{"formula": "Te3C2", "sg": "I-42d", "xc": "ML-r2SCAN+rVV10", "predicted V(dE_g/dV) [eV]": 3.5}
{"formula": "FeSi2Te5", "sg": "Pnma", "xc": "ML-r2SCAN+rVV10", "magnetic moment [μB per atom]": 0.00}